Surrogate-model predictions

FeNi<sub>3</sub> (100) (Pm-3m) on a CrB (111) (Cmcm) substrate | ML-estimated r2SCAN+rVV10 | interfacial work of separation 5.29 J/m^2
Bi<sub>2</sub>TeO<sub>6</sub> (010) (Cmce) on a BiOF (001) (P4/nmm) substrate | ML-estimated r2SCAN+rVV10 | interfacial work of separation 1.06 J/m^2
Hf<sub>3</sub>Si<sub>2</sub> (110) (P4/mbm) on a MgBr<sub>2</sub> (0001) (P-3m1) substrate | ML-estimated r2SCAN+rVV10 (remark: this method failed a lab check: work of separation) | interfacial work of separation 0.48 J/m^2
P63/mcm Hf5Al3N(0001) on P-3m1 Ta2C(0001) | ML-estimated r2SCAN+rVV10 | interfacial work of separation 4.74 J/m^2
HfRu (100) (Pm-3m) on a Cu<sub>2</sub>HgGeS<sub>4</sub> (110) (I-42m) substrate | ML-estimated r2SCAN+rVV10 (remark: this method failed a lab check: work of separation) | interfacial work of separation 3.16 J/m^2
BeTe (110) (F-43m) on a ZnSiAs<sub>2</sub> (101) (I-42d) substrate | ML-estimated r2SCAN+rVV10 | interfacial work of separation 0.57 J/m^2
PrCd (100) (Pm-3m) on a BaZrO<sub>3</sub> (110) (Pm-3m) substrate | ML-estimated r2SCAN+rVV10 (remark: this method failed a lab check: work of separation) | interfacial work of separation 1.4 J/m^2
ZrRh<sub>3</sub> (100) (Pm-3m) on a Ni<sub>3</sub>P (100) (I-4) substrate | ML-estimated r2SCAN+rVV10 | interfacial work of separation 4.04 J/m^2
Ba (110) deposited on Ni<sub>2</sub>B (112) | ML-estimated r2SCAN+rVV10 (remark: this method has passed no lab check, and failed one on pairs that react) | interfacial work of separation 2.51 J/m^2
Fm-3m Pd(100) on P63/mmc Re(0001) | ML-estimated r2SCAN+rVV10 | interfacial work of separation 4.81 J/m^2
Ta<sub>2</sub>B (001) (I4/mcm) on a Co (100) (Fm-3m) substrate | ML-estimated r2SCAN+rVV10 | interfacial work of separation 6.07 J/m^2
Ta (100) (Im-3m) on a Ga<sub>2</sub>AsP (100) (P-4m2) [zincblende (110)] substrate | ML-estimated r2SCAN+rVV10 (remark: this method failed a lab check: work of separation) | interfacial work of separation 3.44 J/m^2
Zr<sub>2</sub>InN (0001) (P6<sub>3</sub>/mmc) on a RbYS<sub>2</sub> (10-14) (R-3m) substrate | ML-estimated r2SCAN+rVV10 (remark: this method failed a lab check: work of separation) | interfacial work of separation 1.22 J/m^2
W (111) (Im-3m) on a CaCd<sub>2</sub>P<sub>2</sub> (10-11) (P-3m1) substrate | ML-estimated r2SCAN+rVV10 (remark: this method failed a lab check: work of separation) | interfacial work of separation 2.85 J/m^2
PdHg (101) (P4/mmm) on a SiO<sub>2</sub> (10-10) (P3<sub>2</sub>21) substrate | ML-estimated r2SCAN+rVV10 (remark: this method failed a lab check: work of separation) | interfacial work of separation 1.34 J/m^2
Zn<sub>2</sub>PN<sub>3</sub> (100) (Cmc2<sub>1</sub>) on a FeP<sub>2</sub> (010) (Pnnm) substrate | ML-estimated r2SCAN+rVV10 | interfacial work of separation 1.3 J/m^2
Ca (100) (Fm-3m) on a CrB<sub>4</sub> (001) (Pnnm) substrate | ML-estimated r2SCAN+rVV10 | interfacial work of separation 2.34 J/m^2
YRh<sub>2</sub> (111) (Fd-3m) on an AlGaN<sub>2</sub> (010) (Pmc2<sub>1</sub>) [wurtzite (10-10)] substrate | ML-estimated r2SCAN+rVV10 (remark: this method failed a lab check: work of separation) | interfacial work of separation 2.54 J/m^2
PdTe<sub>2</sub> (0001) (P-3m1) on a BaZrO<sub>3</sub> (100) (Pm-3m) substrate | ML-estimated r2SCAN+rVV10 (remark: this method failed a lab check: work of separation) | interfacial work of separation 0.49 J/m^2
NaYS<sub>2</sub> (0001) (R-3m) on a Tb<sub>2</sub>O<sub>2</sub>Te (101) (I4/mmm) substrate | ML-estimated r2SCAN+rVV10 | interfacial work of separation 1.16 J/m^2
ThOTe (001) (P4/nmm) on a CdS (100) (F-43m) substrate | ML-estimated r2SCAN+rVV10 | interfacial work of separation 0.46 J/m^2
Ta<sub>3</sub>AlC<sub>2</sub> (0001) (P6<sub>3</sub>/mmc) on a Sn (110) (I4<sub>1</sub>/amd) substrate | ML-estimated r2SCAN+rVV10 | interfacial work of separation 3.13 J/m^2
MgTe<sub>2</sub> (110) (Pa-3) on an AlInP<sub>2</sub> (100) (P-4m2) [zincblende (110)] substrate | ML-estimated r2SCAN+rVV10 | interfacial work of separation 0.75 J/m^2
Ti<sub>3</sub>Al (20-21) (P6<sub>3</sub>/mmc) on a TaN (10-10) (P-62m) substrate | ML-estimated r2SCAN+rVV10 | interfacial work of separation 5.25 J/m^2